Surrogate-model predictions for materials that may not exist (not first-principles results)

ML-r2SCAN+rVV10 run on Ga(010) on BN(0001) (layered boron nitride structure) (remark: this method failed a lab check) finished: θc = 142 deg
ML-r2SCAN+rVV10 run on Na(110) on MgGa2O4(001) (spinel structure) (remark: this method failed a lab check) finished: θc = 10 deg